a-Ti0.9Sn0.1O2–GaN interface by ML-r²SCAN with hybrid band edges (remark: a learned potential made the glass; this method failed a lab check) => conduction-edge offset (Ti0.9Sn0.1O2 minus GaN) 0.52 eV
a-Pr2Zr2O7–InP interface by ML-r²SCAN with hybrid band edges (remark: a learned potential made the glass; this method failed a lab check; 4f levels left out) => conduction-edge offset (Pr2Zr2O7 minus InP) 2.41 eV